PtAs2S6 [R3, No. 146] | ML-r2SCAN+rVV10 | largest gap in the vibrational density of states (VDOS) 42 cm^-1
KIn3Cr2O8(OH)6 [R-3m, No. 166] | ML-DFT-r2SCAN | largest gap in the vibrational density of states (VDOS) 2529 cm^-1
Na5Ge2Se5 [P2221, No. 17] | ML-r2SCAN+rVV10 | largest gap in the vibrational density of states (VDOS) 26 cm^-1
Rb2TiAs2S6 [P-3, No. 147] | ML-r2SCAN+rVV10 | largest gap in the vibrational density of states (VDOS) 35 cm^-1
Na6Ca6Mg3As3P5 [P21/c] | ML-r2SCAN+rVV10 | largest gap in the vibrational density of states (VDOS) 2 cm^-1
GaZr4C3 [P63/mmc, No. 194] | ML-DFT-r2SCAN | largest gap in the vibrational density of states (VDOS) 135 cm^-1
Eu4GeBr2Cl3F5 [Pna21] | ML-DFT-r2SCAN | largest gap in the vibrational density of states (VDOS) 20 cm^-1
Cs4K2CuTi2O8 [P42/mnm, No. 136] | ML-DFT-r2SCAN | largest gap in the vibrational density of states (VDOS) 155 cm^-1
Ta5As4 [I4/m] | ML-DFT-r2SCAN | largest gap in the vibrational density of states (VDOS) 1 cm^-1
Ba3LiUS6 [R-3c, No. 167] | ML-r2SCAN+rVV10 | largest gap in the vibrational density of states (VDOS) 27 cm^-1
Bi2Sn2Se5 [P-3m1, No. 164] | ML-r2SCAN+rVV10 | largest gap in the vibrational density of states (VDOS) 0 cm^-1
Ba2Sc2Te5 [Cmcm, No. 63] | ML-DFT-r2SCAN | largest gap in the vibrational density of states (VDOS) 19 cm^-1
BiAl2SbO8 [Cmmm, No. 65] | ML-DFT-r2SCAN | largest gap in the vibrational density of states (VDOS) 2 cm^-1
Gd3SnN [Cmmm, No. 65] | ML-DFT-r2SCAN | largest gap in the vibrational density of states (VDOS) 111 cm^-1
Mn3P2S2O6 [I4/mmm, No. 139] | ML-r2SCAN+U | largest gap in the vibrational density of states (VDOS) 292 cm^-1
Zr6GaFeSn [P-62m] | ML-DFT-r2SCAN | largest gap in the vibrational density of states (VDOS) 0 cm^-1
Hf4ThN3 [Pm-3m] | ML-DFT-r2SCAN | largest gap in the vibrational density of states (VDOS) 228 cm^-1
LiCdN [F-43m, No. 216] | ML-DFT-r2SCAN | largest gap in the vibrational density of states (VDOS) 43 cm^-1
BeZn3S4 [Ima2, No. 46] | ML-r2SCAN+rVV10 | largest gap in the vibrational density of states (VDOS) 102 cm^-1
Cu3P2O8 [P-1] | ML-DFT-r2SCAN | largest gap in the vibrational density of states (VDOS) 223 cm^-1
Ca2Ba2ZrS5 [C2/m, No. 12] | ML-DFT-r2SCAN | largest gap in the vibrational density of states (VDOS) 4 cm^-1
Zr5P4 [I4/m, No. 87] | ML-DFT-r2SCAN | largest gap in the vibrational density of states (VDOS) 31 cm^-1
Sr3MgV12O32 [C2/m, No. 12] | ML-r2SCAN+U | largest gap in the vibrational density of states (VDOS) 92 cm^-1
Cs2KAsBr6 [Fm-3m, No. 225] | ML-r2SCAN+rVV10 | largest gap in the vibrational density of states (VDOS) 33 cm^-1